Estimates, from a fitted model

For each compound: ML-estimated band-gap energy [eV]; ML-estimated modulus of compression [GPa]; ML-estimated volume per atom [Å³]; ML-estimated melting temperature T_m [K]
CdH2 [P42/mnm] = 3.34 31 12.4 480
Fe1 O9 S3 Sr2 = 3.00 50 14.2 1057
Cu<sub>0.85</sub>Ca<sub>0.15</sub>ZnO<sub>2</sub> [R-3m] = 1.75 160 10.5 1514
Ge2 Se4 Sr1 = 1.97 32 27 1034
Au1 O2 P1 = 3.15 34 15.5 797
CsNa0.94Rb0.06Se = 2.79 19 34 1016
Ge0.77Sn0.23S = 1.43 37 22 857
Ag1 Cs2 Se4 V1 = 1.41 17 34 995
Li3 S8 Ta2 Tl3 = 2.21 27 23 1019
Cd3 Na1 O8 Sb1 Zr1 = 3.25 130 12.5 1685
Nd<sub>2</sub>Si<sub>1.7</sub>Ge<sub>0.3</sub>O<sub>7</sub> = 6.06 140 12.8 1817
Ta<sub>0.95</sub>V<sub>0.05</sub>Cu<sub>3</sub>S<sub>4</sub> = 2.64 45 20 1389
RbMn<sub>0.3</sub>Zn<sub>0.7</sub>As = 0.83 31 28 1113
Bi<sub>1.9</sub>Y<sub>0.1</sub>SeI<sub>2</sub>O<sub>11</sub> = 3.67 51 15.1 888
SrFeSi<sub>1.75</sub>Ge<sub>0.25</sub>S<sub>6</sub> = 1.87 45 22 1297
AsBrC = 3.38 9 28 382